orthorhombic zirconium selenide ZrSe<sub>5</sub> [No. 63], (110) surface plane | ML-DFT-r2SCAN | surface formation energy: 0.12 J/m²
orthorhombic calcium yttrium iridium germanide CaYIr<sub>2</sub>Ge<sub>4</sub> [No. 71], (010) surface plane | ML-DFT-r2SCAN | surface formation energy: 1.18 J/m²
LiSc2Mg8 [C2/m], (010) surface | ML-DFT-r2SCAN | surface formation energy: 0.88 J/m²
monoclinic SrGeAs<sub>2</sub>O<sub>8</sub> [No. 12], (131) surface plane | ML-DFT-r2SCAN | surface formation energy: 0.64 J/m²